Si9As22Sb9Se7S53 glass (at.%) by ML-HSE06 (remark: a learned potential made the glass) => predicted electronic band gap ignoring tail states 2.67 eV
Ga16Sb20Te48Se16 glass (at.%) by ML-HSE06 (remark: a learned potential made the glass) => predicted electronic band gap ignoring tail states 1.48 eV
Ga12Ge9As8Te40Se31 glass (at.%) by ML-HSE06 (remark: a learned potential made the glass) => predicted electronic band gap ignoring tail states 1.56 eV
Se60Si40 glass by ML-HSE06 (remark: a learned potential made the glass) => predicted electronic band gap ignoring tail states 2.82 eV
Ga13Ge31Te56 glass (at.%) by ML-r2SCAN+D3 (remark: a learned potential made the glass) => predicted electronic band gap ignoring tail states 1.01 eV
SiO2–La2O3–MgO glass (91.1 mol% SiO2, 4.7 mol% La2O3, 4.2 mol% MgO) by ML-HSE06 (remark: a learned potential made the glass) => predicted band gap Eg including band-tail states 5.86 eV
Si0.52Sr0.24Ta0.13Ti0.11O1.26N0.38 glass by ML-r2SCAN (remark: a learned potential made the glass) => predicted band gap Eg including band-tail states 2.56 eV
amorphous S85Mg15 oxide by ML-r2SCAN (remark: a learned potential made the glass) => predicted band gap Eg including band-tail states 4.18 eV
Ti0.58Si0.29Ta0.13O1.61N0.31 glass by ML-r2SCAN (remark: a learned potential made the glass) => predicted band gap Eg including band-tail states 2.33 eV
Ge49Si51 glass (at.%) by ML-r2SCAN+D3 (remark: a learned potential made the glass) => predicted electronic band gap ignoring tail states 1.61 eV
Ge20Si9As11Se60 glass (at.%) by ML-r2SCAN+D3 (remark: a learned potential made the glass) => predicted electronic band gap ignoring tail states 1.75 eV
Ga10Si7As28Se14S41 glass (at.%) by ML-r2SCAN+D3 (remark: a learned potential made the glass) => predicted electronic band gap ignoring tail states 1.86 eV
Si0.54La0.37Sr0.09O1.25N0.31 glass by ML-HSE06 (remark: a learned potential made the glass) => predicted band gap Eg including band-tail states 4.48 eV
amorphous As53Sc33Y14 oxynitride with 35% N by ML-HSE06 (remark: a learned potential made the glass) => predicted band gap Eg including band-tail states 3.63 eV
Ge0.77Ta0.23O1.46N0.44 glass by ML-r2SCAN (remark: a learned potential made the glass) => predicted band gap Eg including band-tail states 2.68 eV
Sb32Te68 glass (at.%) by ML-r2SCAN+D3 (remark: a learned potential made the glass) => predicted electronic band gap ignoring tail states 0.88 eV
Si0.81Ta0.19O1.14N0.64 glass by ML-HSE06 (remark: a learned potential made the glass) => predicted band gap Eg including band-tail states 3.30 eV
amorphous Ge55Al45 oxynitride with 20% N by ML-r2SCAN (remark: a learned potential made the glass) => predicted band gap Eg including band-tail states 2.98 eV
amorphous S87Sc13 oxynitride with 6% N by ML-r2SCAN (remark: a learned potential made the glass) => predicted band gap Eg including band-tail states 3.65 eV
(SiO2)0.649(Ta2O5)0.223(Sc2O3)0.128 glass by ML-r2SCAN (remark: a learned potential made the glass) => predicted band gap Eg including band-tail states 3.97 eV
(Al2O3)0.482(Ta2O5)0.336(SiO2)0.182 glass by ML-r2SCAN (remark: a learned potential made the glass) => predicted band gap Eg including band-tail states 3.82 eV
amorphous Si58La32Ti10 oxide by ML-HSE06 (remark: a learned potential made the glass) => predicted band gap Eg including band-tail states 4.98 eV
SiO2–Y2O3 glass (92.5 mol% SiO2, 7.5 mol% Y2O3) by ML-r2SCAN (remark: a learned potential made the glass) => predicted band gap Eg including band-tail states 4.92 eV
Ge0.89Y0.11O1.37N0.39 glass by ML-HSE06 (remark: a learned potential made the glass) => predicted band gap Eg including band-tail states 3.69 eV
amorphous Ge17Si6Te77 by ML-HSE06 (remark: a learned potential made the glass) => predicted electronic band gap ignoring tail states 1.31 eV
Sr0.53Si0.41La0.06O1.05N0.26 glass by ML-r2SCAN (remark: a learned potential made the glass) => predicted band gap Eg including band-tail states 2.92 eV
SiO2–SrO glass (96 mol% SiO2, 4 mol% SrO) by ML-r2SCAN (remark: a learned potential made the glass) => predicted band gap Eg including band-tail states 4.79 eV
amorphous Sb18Ge15Se67 by ML-r2SCAN+D3 (remark: a learned potential made the glass) => predicted electronic band gap ignoring tail states 1.62 eV
(SiO2)0.726(La2O3)0.14(Ta2O5)0.134 glass by ML-HSE06 (remark: a learned potential made the glass) => predicted band gap Eg including band-tail states 5.37 eV
amorphous Al49Si41Ti6Sc4 oxynitride with 30% N by ML-HSE06 (remark: a learned potential made the glass) => predicted band gap Eg including band-tail states 3.57 eV
Ga7Ge4Si10Te79 glass (at.%) by ML-HSE06 (remark: a learned potential made the glass) => predicted electronic band gap ignoring tail states 1.35 eV
Si0.55Al0.45O0.91N0.58 glass by ML-r2SCAN (remark: a learned potential made the glass) => predicted band gap Eg including band-tail states 3.48 eV